Neural-network predictions for possibly hypothetical materials (not calculations).

Crystal & Theory & Remark & Estimated Tauc gap [eV] \\
\hline
amorphous Si0.81Na0.12P0.04Y0.03Ox & ML-r2SCAN with HSE06's shift & a learned potential made the glass; this method failed a lab check & 6.97 \\
amorphous B0.54Ti0.46Ox & ML-r2SCAN with HSE06's shift & a learned potential made the glass; this method failed a lab check & 4.29 \\
amorphous hafnium aluminum oxynitride (Hf0.73Al0.27O0.746N0.746) & ML-r2SCAN with HSE06's shift & a learned potential made the glass; this method failed a lab check & 3.41 \\
amorphous Zr0.84Nb0.11Ti0.05Ox & ML-r2SCAN with HSE06's shift & a learned potential made the glass; this method failed a lab check & 4.48 \\
amorphous Se0.72Nb0.28 & ML-r2SCAN with HSE06's shift & a learned potential made the glass; this method failed a lab check & 1.60 \\
In0.67Ge0.33 glass & ML-r2SCAN with HSE06's shift & a learned potential made the glass; this method failed a lab check & 0.43 \\
amorphous yttrium hafnium zirconium oxynitride (Y0.52Hf0.43Zr0.05O0.799N0.628) & ML-r2SCAN with HSE06's shift & a learned potential made the glass; this method failed a lab check & 3.31 \\
amorphous Se0.69Ge0.22S0.09 & ML-r2SCAN with HSE06's shift & a learned potential made the glass; this method failed a lab check & 1.81 \\
amorphous Ge54Zn12Ga10Te24 & ML-r2SCAN with HSE06's shift & a learned potential made the glass; this method failed a lab check & 0.59 \\
amorphous Mg52Si48 oxynitride with 60% N & ML-r2SCAN with HSE06's shift & a learned potential made the glass; this method failed a lab check & 4.35 \\
amorphous La68Ta26Al6 oxide & ML-r2SCAN with HSE06's shift & a learned potential made the glass; this method failed a lab check & 5.14 \\
amorphous Se34Ag28Te18S20 & ML-r2SCAN with HSE06's shift & a learned potential made the glass; this method failed a lab check & 0.65 \\
amorphous La57Ti27Al16 oxide & ML-r2SCAN with HSE06's shift & a learned potential made the glass; this method failed a lab check & 4.74 \\
amorphous Al0.55La0.25Ti0.2Ox & ML-r2SCAN with HSE06's shift & a learned potential made the glass; this method failed a lab check & 4.62 \\
amorphous Zr0.73Hf0.15La0.07Ti0.05Ox & ML-r2SCAN with HSE06's shift & a learned potential made the glass; this method failed a lab check & 4.78 \\
amorphous Ge24Zn4Ga27Te45 & ML-r2SCAN with HSE06's shift & a learned potential made the glass; this method failed a lab check & 0.78 \\
amorphous Zn0.57Lu0.43Ox & ML-r2SCAN with HSE06's shift & a learned potential made the glass; this method failed a lab check & 3.22 \\
amorphous Co59La41 oxide & ML-r2SCAN with HSE06's shift & a learned potential made the glass; this method failed a lab check & 3.95 \\
amorphous Sn54In26Ga20 oxide & ML-r2SCAN with HSE06's shift & a learned potential made the glass; this method failed a lab check & 2.27 \\
amorphous Zr0.47Ta0.3Al0.13Lu0.1Ox & ML-r2SCAN with HSE06's shift & a learned potential made the glass; this method failed a lab check & 4.93 \\
amorphous Hf0.73Zr0.14Y0.1B0.03Ox & ML-r2SCAN with HSE06's shift & a learned potential made the glass; this method failed a lab check & 5.38 \\
amorphous Si64Al36 oxynitride with 47% N & ML-r2SCAN with HSE06's shift & a learned potential made the glass; this method failed a lab check & 5.19 \\
amorphous Ti0.58Si0.21Nb0.16Ta0.05Ox & ML-r2SCAN with HSE06's shift & a learned potential made the glass; this method failed a lab check & 4.21 \\
amorphous Si77Zr15B8 oxide & ML-r2SCAN with HSE06's shift & a learned potential made the glass; this method failed a lab check & 6.14 \\